Machine-learning estimates, not calculations

[ML-predicted r2SCAN+rVV10] R-3m Pt3Te4(0001) on top of R-3m RbDyO2(10-11) (remark: this method failed a lab check: work of separation): work of separation W_sep = 0.35 J m-2
[ML-predicted r2SCAN+rVV10] P63mc aluminum nitride (0001)B on top of R-3 chromium(III) chloride (0001): work of separation W_sep = 0.5 J m-2
[ML-predicted r2SCAN+rVV10] R-3m RbLaO2(0001) on Cmc21 Rb2S3(110): work of separation W_sep = 0.29 J m-2
[ML-predicted r2SCAN+rVV10] R-3m RbLuSe2(0001) on top of I41/a barium molybdate (112): work of separation W_sep = 0.35 J m-2
[ML-predicted r2SCAN+rVV10] Pna21 MgSiN2(010) on I41/a CaWO4(001): work of separation W_sep = 2.05 J m-2
[ML-predicted r2SCAN+rVV10] P-3m1 praseodymium oxysulfide (01-11) on top of P21/c strontium pyroborate (001): work of separation W_sep = 0.85 J m-2
[ML-predicted r2SCAN+rVV10] Pmmn TaNi3(001) on top of Fm-3m lead sulfide (100) (remark: this method failed a lab check: work of separation): work of separation W_sep = 2.19 J m-2
[ML-predicted r2SCAN+rVV10] Fm-3m gold(100) on top of Fd-3m germanium(110) (remark: this method failed a lab check: work of separation): work of separation W_sep = 2.14 J m-2
[ML-predicted r2SCAN+rVV10] Pnma copper antimony disulfide (001) on top of Pm-3m rubidium germanium iodide (100): work of separation W_sep = 0.31 J m-2
[ML-predicted r2SCAN+rVV10] P6/mmm YSi2(11-20) on I-42d ZnSnAs2(110) (remark: this method failed a lab check: work of separation): work of separation W_sep = 0.9 J m-2
[ML-predicted r2SCAN+rVV10] P63/mmc titanium(10-11) on top of Im-3m tungsten(111): work of separation W_sep = 5.61 J m-2
[ML-predicted r2SCAN+rVV10] P63/mmc Ti2InN(0001) on P63/mcm Hf5Si3(0001): work of separation W_sep = 4.55 J m-2
[ML-predicted r2SCAN+rVV10] R-3m RbHoO2(0001) on P63/mmc K3Sb(0001): work of separation W_sep = 0.58 J m-2
[ML-predicted r2SCAN+rVV10] Pm-3m potassium magnesium fluoride (110) on top of Cmc21 bismuth metasilicate (110): work of separation W_sep = 0.67 J m-2
[ML-predicted r2SCAN+rVV10] P-3m1 tin disulfide (0001) on top of P-3m1 CaMg2As2(0001): work of separation W_sep = 0.56 J m-2
[ML-predicted r2SCAN+rVV10] ruthenium(0001) bonded to tantalum pentoxide (111) (B-type pentoxide structure) (remark: this method failed a lab check: a work of adhesion's change between two substrates): work of separation W_sep = 1.54 J m-2
[ML-predicted r2SCAN+rVV10] P4/mmm platinum manganese (001) on top of P63/mmc copper aluminum oxide (10-10) (remark: this method failed a lab check: work of separation): work of separation W_sep = 1.86 J m-2
[ML-predicted r2SCAN+rVV10] Fm-3m cobalt(111) on top of F-43m boron nitride (110) (remark: this method failed a lab check: work of separation): work of separation W_sep = 2.05 J m-2
[ML-predicted r2SCAN+rVV10] Tl(0001) on ZnTiO3(0001) (ilmenite structure) (remark: this method failed a lab check: a work of adhesion's change between two substrates): work of separation W_sep = 0.69 J m-2
[ML-predicted r2SCAN+rVV10] P4132 Mo3Al2C(100) on top of R-3c gallium oxide (10-11) (remark: this method failed a lab check: work of separation): work of separation W_sep = 2.53 J m-2
[ML-predicted r2SCAN+rVV10] Pnma Ir3Si4(100) on top of C2/m yttrium disilicate (110) (remark: this method failed a lab check: work of separation): work of separation W_sep = 1.3 J m-2
[ML-predicted r2SCAN+rVV10] P63/mmc beryllium(10-11) on top of I4/mmm bismuth oxyselenide (101) (remark: this method failed a lab check: work of separation): work of separation W_sep = 0.78 J m-2
[ML-predicted r2SCAN+rVV10] P4/mmm TiAlN2(001) [rock salt (100)] on top of P21/c zirconia(110) (remark: this method failed a lab check: work of separation): work of separation W_sep = 2.04 J m-2
[ML-predicted r2SCAN+rVV10] Fd-3m YNi2(100) on top of Pm-3m Ca3BiN(110) (remark: this method failed a lab check: work of separation): work of separation W_sep = 1.82 J m-2